At the ML-r2SCAN meta-GGA level, Hf5Rb4O12 (P-3m1, trigonal) (at a temperature of 300 K) shows a lattice contribution to thermal conductivity in the isotopically pure limit of 5 W m⁻¹ K⁻¹.